Estimates from a network trained on simulations for known or invented materials (not simulated directly).

When a dilute Sb solute in Zr (P63/mmc) is calculated with ML-DFT (r2SCAN), the dissolution energy from the elemental solute is -1.50 eV.
When the (102) surface of Li3Mg2Be2Al3S10 (P21) is calculated with ML-DFT (r2SCAN), the valence band maximum below the vacuum level is 6.33 eV.